Rough figures, taken from calculations and perturbed at random.

Evaluating the segregation energy (from the interior of Si) for Sb in place of Ge or Si at the interface of Ge on Si(111) (1.95×10¹⁴ per cm²) with approximate r²SCAN gives 0.01 eV.
The value we adopt for the approximate HSE06 segregation energy (from the interior of GaSb) of phosphorus substituted for antimony at the interface of InAs grown on GaSb(001) (1.33×10¹⁴ cm⁻²) is about -0.14 eV.
The approximate HSE06 number for the segregation energy (from the interior of Al0.5Ga0.5As) of P in place of As at the interface of Al0.5Ga0.5As on GaAs(001) (1.56×10¹⁴ per cm²) is -0.08 eV.
Result for C in place of As at the interface of In0.5Al0.5As on In0.5Ga0.5As(001) (0.72×10¹⁴ per cm²), approximate r²SCAN level, segregation energy (from the interior of In0.5Ga0.5As): -0.25 eV.
Evaluating the segregation energy (from the interior of GaN) for S in place of N at the interface of AlN on GaN(0001) (2.85×10¹⁴ per cm²) with approximate HSE06 gives about 0.0 eV.
For a system consisting of substitutional C on Ge or Si sites at the Si/Si0.75Ge0.25(001) heterointerface (1.66×10¹⁴ cm⁻²) (remark: the alloy is an ordered stand-in), the approximate HSE06 segregation energy (from the interior of Si) is about -0.06 eV.
The segregation energy (from the interior of GaAs) that approximate r²SCAN assigns to the B-on-Al or B-on-Ga substitutional defect at the interface of Al0.5Ga0.5As on (001) GaAs (1.56×10¹⁴ cm⁻²) is 0.02 eV.
If you need the segregation energy (from the interior of In0.5Ga0.5P) for the Sc-on-Ga or Sc-on-In substitutional defect at the interface of In0.5Ga0.5P on (001) GaAs (1.56×10¹⁴ cm⁻²), approximate HSE06 gives 0.1 eV.
Q: What is the approximate r²SCAN segregation energy (from the interior of Ge) for Te in place of Ge at the interface of GaAs on Ge(110) (1.46×10¹⁴ per cm²)? A: about -0.29 eV.
We consider Mg in place of Ga or In at the interface of In0.25Ga0.75N on GaN(0001) (2.85×10¹⁴ per cm²), for which the approximate HSE06 segregation energy (from the interior of In0.25Ga0.75N) is -0.02 eV.
Turning to indium substituted for germanium or silicon at the interface of Ge grown on Si(001) (1.69×10¹⁴ cm⁻²), the approximate HSE06 segregation energy (from the interior of Ge) amounts to about 0.14 eV.
Approximate HSE06 | bismuth substituted for arsenic at the interface of AlAs grown on GaAs(001) (1.56×10¹⁴ cm⁻²) | segregation energy (from the interior of GaAs) | 0.0 eV
For Sn in place of Al or Ga at the interface of Al0.5Ga0.5As on GaAs(001) (0.78×10¹⁴ per cm²), the segregation energy (from the interior of GaAs) expected from approximate r²SCAN is about 0.0 eV.
The approximate HSE06 functional places the segregation energy (from the interior of Ge) for H as an interstitial at the interface of Ge on Si(001) (1.69×10¹⁴ per cm²) at about -0.31 eV.
Within approximate r²SCAN, the segregation energy (from the interior of Si) for Cu in an interfacial interstitial site of the Ge-on-Si(110) heterostructure (1.59×10¹⁴ cm⁻²) (remark: another sort of site lies lower) comes to 0.10 eV.
With exchange and correlation described by approximate r²SCAN, the segregation energy (from the interior of AlN) for tellurium substituted for nitrogen at the interface of AlN grown on GaN(0001) (2.85×10¹⁴ cm⁻²) is -1.36 eV.
